Estimated by a model fitted to DFT

[surrogate HSE06] monoclinic hafnia in P21/c, (Be_i + Ca_Hf) complex (remark: shallow levels aren't counted): ε(2−/0) − E_v = 4.9 eV
[estimated HSE06] wurtzite gallium(III) nitride in P63mc, vanadium interstitial paired with a P dopant on a N site (remark: shallow levels aren't counted): ε(0/+) − E_v = 2.94 eV